Br12Ge2Mg3Sn (I-4m2); ML-G0W0 with spin-orbit coupling; predicted band gap 3.8 eV
GdO11Ta3Ti (C2); ML-G0W0 with spin-orbit coupling; predicted band gap 5.1 eV
C12H8CoN10 (C2/m); ML-GW (G₀W₀@r2SCAN); predicted band gap 3.3 eV
Sm3Zr10NO23 (P-3); ML-HSE06 (remark: 4f levels left out); predicted band gap 4.2 eV
K2Cd(SSn4)2·6H2O (P21/c); ML-HSE06; predicted band gap 2.6 eV
LaAgSi (Immm); ML-HSE06; predicted band gap 0.0 eV
BaGeHgNa (F-43m); ML-GW (G₀W₀@HSE06); predicted band gap 0.3 eV
AgCrSi (P4/nmm); ML-HSE06; predicted band gap 0.0 eV
B2O10Rb2Sc2Te (P21/c); ML-HSE06; predicted band gap 5.1 eV
Ca4As4O11Se (Pc); ML-GW (G₀W₀@r2SCAN); predicted band gap 5.1 eV
InNa2P3Rb3S11 (Pnnm); ML-G0W0 with spin-orbit coupling; predicted band gap 3.8 eV
CuMgMn2O10Pa (P3m1); ML-HSE06; predicted band gap 1.6 eV
MgAl2Si2O8 (P-1); ML-HSE06; predicted band gap 6.6 eV
Ag4Se4Si (Cm); ML-HSE06; predicted band gap 1.2 eV
AlBaHO2 (Imma); ML-DD-r2SCANH with spin-orbit coupling; predicted band gap 5.8 eV
AlB3Sc4Se20Sr8 (C2/m); ML-HSE06; predicted band gap 2.1 eV